Estimated by a model fitted to DFT

Fe3C (010) covered by Nb (111) was studied in ML-predicted r2SCAN+rVV10, where its work of interfacial separation equals 4.65 J m-2.

Within ML-predicted r2SCAN+rVV10, Pm-3m SrTl(110) on Fd-3m LaNi2(100) is found to have a work of interfacial separation of 1.72 J m-2.

I4/m Ga2Te5(121) on Fm-3m NiO(100) was studied in ML-predicted r2SCAN+rVV10, where its work of interfacial separation equals 0.72 J m-2.

ScNbO4 (010) covered by Na2PtO2 (011) was studied in ML-predicted r2SCAN+rVV10, where its work of interfacial separation equals 0.96 J m-2.

Within ML-predicted r2SCAN+rVV10, the LiYF4 (101) (scheelite type)–Re (0001) interface (remark: this method failed a lab check: a work of adhesion's change between two substrates) is found to have a work of separation (WoS) of 0.49 J m-2.

Within ML-predicted r2SCAN+rVV10, SmRh (111) covered by NiSb (0001) is found to have a work of interfacial separation of 3.31 J m-2.

Within ML-predicted r2SCAN+rVV10, Mo2GaC (10-12) covered by TaN (10-10) [P-6m2] is found to have a work of interfacial separation of 2.56 J m-2.

Within ML-predicted r2SCAN+rVV10, CaF2 (111) covered by trigonal GeO2 (10-10) is found to have a work of interfacial separation of 1.3 J m-2.

Within ML-predicted r2SCAN+rVV10, SrCaGe (001) covered by CaMg2Bi2 (0001) is found to have a work of interfacial separation of 1.23 J m-2.

cubic GeTe (100) covered by cubic CdSe (100) was studied in ML-predicted r2SCAN+rVV10, where its work of interfacial separation equals 0.63 J m-2.

Ba2ZnN2 (110) covered by Hf2Ge (101) was studied in ML-predicted r2SCAN+rVV10 (remark: this method failed a lab check: work of separation), where its work of interfacial separation equals 1.97 J m-2.

Within ML-predicted r2SCAN+rVV10, DyNiSb (100) covered by NdCd (100) (remark: this method failed a lab check: work of separation) is found to have a work of interfacial separation of 2.47 J m-2.

FePt (100) covered by WC (11-20) was studied in ML-predicted r2SCAN+rVV10, where its work of interfacial separation equals 4.74 J m-2.

NbIr (110) covered by CuTe (001) was studied in ML-predicted r2SCAN+rVV10, where its work of interfacial separation equals 1.94 J m-2.

Within ML-predicted r2SCAN+rVV10, TiSe (10-10) covered by PtSb (10-10) is found to have a work of interfacial separation of 0.64 J m-2.

the Sr-terminated SrZrO3 (010) (orthorhombic perovskite type)–Pb (111) interface was studied in ML-predicted r2SCAN+rVV10 (remark: this method failed a lab check: a work of adhesion's change between two substrates), where its work of separation (WoS) equals 0.61 J m-2.